Estimates from a network trained on simulations for known or invented materials.

When a Ca2CoFe3(110) slab in Cmcm, #63 is calculated with ML-DFT (r2SCAN), the WF is 2.63 eV.
When a-Be2La2O5 on a Ga2AsP substrate is calculated with ML-r2SCAN with hybrid band edges (remark: a learned potential made the glass; this method failed a lab check), the conduction band offset (CBO, barrier for electrons) is 1.89 eV.
We ran ML-r2SCAN with hybrid band edges on a-La0.9Er0.1O1.5 on a 4H-SiC substrate (remark: a learned potential made the glass; this method failed a lab check; 4f levels left out) and found that its conduction band offset (CBO, barrier for electrons) is 0.03 eV.
We ran ML-DFT (PBEsol) on Cu2SnW in Fm-3m, #225 and found that its intrinsic resistivity at 300 K is 26.3 μΩ·cm.
When Pt(111) on BaO-ended BaZrO3(001) (cubic perovskite structure) is calculated with ML-r2SCAN+rVV10 with HSE06 band edges, the Schottky barrier height for electrons is 2.58 eV.
We ran ML-r2SCAN with HSE06's shift on amorphous Ta2O5/Lu2O3-doped TiO2 (7.1 mol% Ta2O5 and 2.2 mol% Lu2O3) (remark: a learned potential made the glass; this method failed a lab check) and found that its estimated Tauc band gap is 4.07 eV.
We ran ML-r2SCAN+rVV10 on the Cd(10-10)/ML BiOBr junction and found that its ideal work of separation (unrelaxed) is 0.28 J/m².
We ran ML-r2SCAN+rVV10 with HSE06 band edges on an Os(0001) coating on polar orthorhombic hafnia-type ZrO2(210) and found that its Schottky barrier height for electrons is 2.38 eV.
We ran ML-DFT (r2SCAN) on NTe3Y3 in P21/c, #14 and found that its modulus of rigidity (G) is 24.8 GPa.
When Cu10In7 in Pmc21, #26 is calculated with ML-DFT (r2SCAN), the Drude plasma frequency is 5.34 eV.
We ran ML-r2SCAN+rVV10 with HSE06 band edges on Sb(0001) on TiO2-ended BaTiO3(001) (cubic perovskite structure) and found that its Schottky barrier height for electrons is 0.55 eV.
When N on O's site in RaTeO4 in Pbcn is calculated with ML-r2SCAN with HSE06 band edges (remark: further charges may be stable), the (0/-) charge transition level above the VBM is 2.14 eV.
We ran ML-DFT (r2SCAN) on Mn5In2 in I4/mmm and found that its formation enthalpy is -0.02 eV per atom.
When As2CaIn2O7 in R32, #155 is calculated with ML-G0W0 with spin-orbit coupling, the estimated bandgap is 5.25 eV.
We ran ML-hybrid DFT (HSE06) on a Cd monovacancy (VCd) in CdMo4S8 in P63/mmc, #194 (remark: further charges may be stable) and found that its (0/-) charge transition level above the VBM is 0.14 eV.
We ran ML-r2SCAN+rVV10 with HSE06 band edges on TiN(100) on hexagonal CdSe(11-20) (remark: this method failed a lab check) and found that its Schottky barrier height for electrons is -0.18 eV.
We ran ML-DFT (r2SCAN) on an ErLi2NaO3(101) slab in P21/c, #14 and found that its surface energy γ is 0.84 J/m².
When CdPRaSe2Sm in Cmcm, #63 is calculated with ML-DFT (r2SCAN), the r2SCAN high-frequency relative permittivity is 7.16.
When an AsNbRu(100) slab in F-43m, #216 (from the bulk band edges) is calculated with ML-hybrid DFT (HSE06), the ionization energy is 4.32 eV.
When AlCa3P3 in Pnma, #62 is calculated with ML-DFT (r2SCAN), the ion-clamped dielectric constant is 7.57.
We ran ML-DFT (r2SCAN) on B3C3Li2Na in Pnma, #62 and found that its K_0 is 145 GPa.
We ran ML-DFT (r2SCAN) on Fe4HfLi4 in P42/nmc, #137 and found that its estimated bandgap is 0.00 eV.
When the CuZn(110)/ML PdSe2 junction is calculated with ML-r2SCAN+rVV10, the ideal work of separation (unrelaxed) is 1.86 J/m².
When amorphous Si0.75H0.25 (1.958 g/cc) is calculated with ML-r2SCAN+rVV10 (remark: a learned potential made the glass), the elastic modulus is 72 GPa.
We ran ML-DFT (r2SCAN) on the (001) surface of BaGe2O5 in Cmcm (from the bulk band edges) and found that its ionization energy is 4.85 eV.
When BaGeLiNaTe4 in I-42m, #121 is calculated with ML-r2SCAN+rVV10, the electron effective mass m* is 0.35 m₀.
When the ScNiGa2/GaN(000-1) metal-semiconductor junction is calculated with ML-r2SCAN with HSE06 band edges (remark: this method failed a lab check), the Schottky barrier height for electrons is 0.74 eV.
We ran ML-r2SCAN+U, with HSE06's ε∞ on BiCdFeO6Sr in P21, #4 and found that its static dielectric constant is 21.1.
We ran ML-DFT (r2SCAN) on a Cd3Sr electrode on a-ZrO2 (remark: a learned potential made the glass) and found that its work of separation W_sep without relaxation is 1.77 J/m².
We ran ML-r2SCAN+rVV10 with HSE06 band edges on the In4Sn3O12(01-1)/monoclinic HfO2(10-1) heterojunction and found that its hole barrier from In4Sn3O12 into HfO2 is -0.58 eV.
We ran ML-DFT (r2SCAN) on N and Ca on each other's sites in CaH14C16N2O4 in C2/c, #15 (charge: 0) and found that its energy cost of swapping two nearby atoms is 5.18 eV.
When a Ga26N27V(100) slab in Fm-3m, #225 is calculated with ML-DFT (r2SCAN), the ionization energy is 3.92 eV.